According to ML-r2SCAN meta-GGA, CaZnO2 (space group P3_121, trigonal) (temperature: 300 K) has a percentage of the inverse lifetime of heat-carrying phonons due to four-phonon collisions of 17.5. At the ML-r2SCAN meta-GGA level, Dy2ZnS4 (space group Pnma, orthorhombic) (temperature: 300 K) shows a percentage of the inverse lifetime of heat-carrying phonons due to four-phonon collisions of 8.0. At the ML-r²SCAN+rVV10 level, Al2Ga2BiSbS8 (space group P4/nnc, tetragonal) (temperature: 300 K) shows a percentage of the inverse lifetime of heat-carrying phonons due to four-phonon collisions of 11.0. At the ML-r2SCAN meta-GGA level, Ba2CuO2S (space group P4/mmm) (at 300 K) shows a percentage of the inverse lifetime of heat-carrying phonons due to four-phonon collisions of 7.2. According to ML-r2SCAN meta-GGA, SrBa5O6 (space group C2/m) (at 300 K) has a percentage of the inverse lifetime of heat-carrying phonons due to four-phonon collisions of 15.4. At the ML-r2SCAN meta-GGA level, Cs2ZnP4O12 (space group I-4) (at 300 K) shows a percentage of the inverse lifetime of heat-carrying phonons due to four-phonon collisions of 21.1. At the ML-r²SCAN+U level, TiFe3W4O16 (space group P1, triclinic) (temperature: 300 K) shows a percentage of the inverse lifetime of heat-carrying phonons due to four-phonon collisions of 6.6. According to ML-r2SCAN meta-GGA, BaSc8O14 (space group Pbam, orthorhombic) (temperature: 300 K) has a percentage of the inverse lifetime of heat-carrying phonons due to four-phonon collisions of 7.4. At the ML-r²SCAN+rVV10 level, GeS2 (space group Fdd2) (at 300 K) shows a percentage of the inverse lifetime of heat-carrying phonons due to four-phonon collisions of 27.2. At the ML-r2SCAN meta-GGA level, wurtz-kesterite Ag2ZnSiS4 (temperature: 300 K) shows a percentage of the inverse lifetime of heat-carrying phonons due to four-phonon collisions of 28.0. According to ML-r2SCAN meta-GGA, Li6Sr3Ta2O11 (space group Pmma, orthorhombic) (temperature: 300 K) has a percentage of the inverse lifetime of heat-carrying phonons due to four-phonon collisions of 8.1. According to ML-r2SCAN meta-GGA, MgV4O8 (space group Imm2, orthorhombic) (temperature: 300 K) has a percentage of the inverse lifetime of heat-carrying phonons due to four-phonon collisions of 3.36. According to ML-r²SCAN+rVV10, Ag2SiS3 (space group P3m1) (at 300 K) has a percentage of the inverse lifetime of heat-carrying phonons due to four-phonon collisions of 30.6. At the ML-r2SCAN meta-GGA level, Sr4V2O9 (space group P-3c1, trigonal) (temperature: 300 K) shows a percentage of the inverse lifetime of heat-carrying phonons due to four-phonon collisions of 15.4. According to ML-r²SCAN+U, Dy2NiB4O10 (space group P2_1/c, monoclinic) (temperature: 300 K) has a percentage of the inverse lifetime of heat-carrying phonons due to four-phonon collisions of 3.75. At the ML-r2SCAN meta-GGA level, K2Ni3Ge5O14 (space group P-1, triclinic) (temperature: 300 K) shows a percentage of the inverse lifetime of heat-carrying phonons due to four-phonon collisions of 13.6. According to ML-r2SCAN meta-GGA, Ca7Al4ZnCu8F48 (space group P-1, triclinic) (temperature: 300 K) has a percentage of the inverse lifetime of heat-carrying phonons due to four-phonon collisions of 14.7. At the ML-r2SCAN meta-GGA level, SrScO3 (space group R3, rhombohedral) (temperature: 300 K) shows a percentage of the inverse lifetime of heat-carrying phonons due to four-phonon collisions of 6.5. At the ML-r²SCAN+rVV10 level, PbFCl-type gadolinium oxychloride (temperature: 300 K) shows a percentage of the inverse lifetime of heat-carrying phonons due to four-phonon collisions of 9.6. At the ML-r²SCAN+rVV10 level, ZnIn2Te2S2 (space group P1, triclinic) (temperature: 300 K) shows a percentage of the inverse lifetime of heat-carrying phonons due to four-phonon collisions of 10.4. At the ML-r²SCAN+U level, FeCa3F8 (space group Pm) (at 300 K) shows a percentage of the inverse lifetime of heat-carrying phonons due to four-phonon collisions of 14.5. According to ML-r²SCAN+U, LaTiCoSnAsO8 (space group P4mm) (at 300 K) has a percentage of the inverse lifetime of heat-carrying phonons due to four-phonon collisions of 10.2. According to ML-r2SCAN meta-GGA, AlCr3VSe8 (space group Cm, monoclinic) (temperature: 300 K) has a percentage of the inverse lifetime of heat-carrying phonons due to four-phonon collisions of 4.48. According to ML-r2SCAN meta-GGA, Ac6V4Si5Te3O20 (space group C2/c) (at 300 K) has a percentage of the inverse lifetime of heat-carrying phonons due to four-phonon collisions of 8.5. According to ML-r2SCAN meta-GGA, La2LuGa4AlO12 (space group I4_1/acd, tetragonal) (temperature: 300 K) has a percentage of the inverse lifetime of heat-carrying phonons due to four-phonon collisions of 6.0. According to ML-r²SCAN+U, Sr4CoCdO8 (space group P2_1/c, monoclinic) (temperature: 300 K) has a percentage of the inverse lifetime of heat-carrying phonons due to four-phonon collisions of 10.6. At the ML-r²SCAN+rVV10 level, KGd2CuSe4 (space group Cmcm, orthorhombic) (temperature: 300 K) shows a percentage of the inverse lifetime of heat-carrying phonons due to four-phonon collisions of 11.6. According to ML-r2SCAN meta-GGA, AgGeO(AsO4) (space group C2/c) (at 300 K) has a percentage of the inverse lifetime of heat-carrying phonons due to four-phonon collisions of 12.3. According to ML-r2SCAN meta-GGA, Ca3Mg2Cu2As4 (space group P-3m1, trigonal) (temperature: 300 K) has a percentage of the inverse lifetime of heat-carrying phonons due to four-phonon collisions of 7.5. According to ML-r2SCAN meta-GGA, Ba2CaCuSc2F14 (space group C2/c, monoclinic) (temperature: 300 K) has a percentage of the inverse lifetime of heat-carrying phonons due to four-phonon collisions of 12.5. According to ML-r2SCAN meta-GGA, LaScMoO6 (space group P21/c) (at 300 K) has a percentage of the inverse lifetime of heat-carrying phonons due to four-phonon collisions of 9.3. At the ML-r2SCAN meta-GGA level, MnFe2InSe4 (space group I-42m) (at 300 K) shows a percentage of the inverse lifetime of heat-carrying phonons due to four-phonon collisions of 18.9.